Neural-network predictions for real and hypothetical materials (not first-principles results):

Co2FeTaO6 (R3)
functional: ML-r2SCAN+U
frequency of the uppermost LO branch as q → 0: 754 cm-1

Cl$_2$FeH$_2$Mg (P1)
functional: ML-r2SCAN+rVV10
frequency of the uppermost LO branch as q → 0: 2009 cm-1

Al$_5$AsS$_5$Te$_4$Zn$_2$ (Pmm2)
functional: ML-r2SCAN+rVV10
frequency of the uppermost LO branch as q → 0: 489 cm-1

Co$_2$GaNb$_2$P (I-42d)
functional: ML-r2SCAN
frequency of the uppermost LO branch as q → 0: 386 cm-1

AlClPb$_3$S$_4$ (Pnma)
functional: ML-r2SCAN+rVV10
frequency of the uppermost LO branch as q → 0: 498 cm-1

CsGaSnTe$_4$ (P4/nbm)
functional: ML-r2SCAN+rVV10
frequency of the uppermost LO branch as q → 0: 228 cm-1

PbBrF (P4/nmm)
functional: ML-r2SCAN
frequency of the uppermost LO branch as q → 0: 332 cm-1

B$_4$BiMo$_3$O$_{12}$ (R32)
functional: ML-r2SCAN+U
frequency of the uppermost LO branch as q → 0: 1381 cm-1

Ba$_2$Gd$_3$InO$_{24}$Pu$_4$Zn$_6$ (I4/m)
functional: ML-r2SCAN+U
frequency of the uppermost LO branch as q → 0: 667 cm-1

Ca$_2$S$_4$Sn (Ama2)
functional: ML-r2SCAN+rVV10
frequency of the uppermost LO branch as q → 0: 393 cm-1

Mo$_2$O$_8$RbSc (P-1)
functional: ML-r2SCAN+rVV10
frequency of the uppermost LO branch as q → 0: 993 cm-1

BaRh$_2$S$_4$Si (I222)
functional: ML-r2SCAN+rVV10
frequency of the uppermost LO branch as q → 0: 554 cm-1